Rough figures, taken from calculations and perturbed at random.

System: FeS2 (100) grown on AlInP2 (001) [zincblende (100)]; functional: approximate r2SCAN+rVV10; ideal work of separation: about 1.0 J/m^2.
The short answer is that the approximate DFT-r2SCAN upper-bound estimate of the (2 0 -1) in-plane migration energy barrier for Co diffusing interstitially in θ-aluminium oxide (net charge 0, unpaired electrons: 1) is 1.8 eV.
With exchange and correlation described by approximate r2SCAN+rVV10 with HSE06 band edges, the E_c(film) - E_c(substrate) for LaYO3 (001) with a SiC (110) (F-43m) overlayer is -2.45 eV.
Here the E_bind for neutral pair from neutral constituents (energy released on pairing) for Be on Al's site next to Si on Al's site in wurtzite AlN (P63mc) is given by approximate DFT-HSE06 as about 5.10 eV.
The short answer is that the approximate DFT-HSE06 (+/−) defect level below the bottom of the conduction band for Si(Y) in cubic yttrium(III) oxide (Ia-3) is 1.41 eV.
Our approximate DFT-HSE06 estimate of the E_bind for neutral pair from neutral constituents (energy released on pairing) for the Al(Zn)-P(Te) complex in sphalerite zinc telluride is about 2.68 eV.
Q: What is the approximate DFT-HSE06 E_v(In0.5Ga0.5P) - E_v(GaAs) for the In0.5Ga0.5P/GaAs(001) interface? A: -0.3 eV.
For the Bi2Se3/WS2 vdW heterojunction (remark: this method failed a lab check: barrier for holes), the approximate r2SCAN+rVV10 with HSE06 band edges E_v(bottom layer) - E_v(top layer) is about -0.15 eV.
